Surrogate-model predictions

tetragonal Ta4N5(001) with a rhombohedral Pt3Te4(0001) overlayer / estimated r2SCAN+rVV10 / work of separation 1.19 J/m²
R-3c LaCuO3(11-20) on P-421c Pd4Se(100) / estimated r2SCAN+rVV10 / work of separation 2 J/m²
CsCl-type TbMg(111) with a hexagonal LiPd(10-11) overlayer / estimated r2SCAN+rVV10 / work of separation 2.27 J/m²
orthorhombic Mg2SiO4(100) with an orthorhombic Nb2C(100) overlayer / estimated r2SCAN+rVV10 (remark: this method failed a lab check: work of separation) / work of separation 2.48 J/m²
orthorhombic Ni2Si(001) with a cubic ThN(110) overlayer / estimated r2SCAN+rVV10 / work of separation 3.9 J/m²
rhombohedral RbLuSe2(10-14) with a CrB-type NiB(111) overlayer / estimated r2SCAN+rVV10 (remark: this method failed a lab check: work of separation) / work of separation 0.68 J/m²
hexagonal CdS(11-20) with a hexagonal VP(10-10) overlayer / estimated r2SCAN+rVV10 (remark: this method failed a lab check: work of separation) / work of separation 0.63 J/m²
cubic BaF2(111) with an antifluorite Ir2P(111) overlayer / estimated r2SCAN+rVV10 (remark: this method failed a lab check: work of separation) / work of separation 0.44 J/m²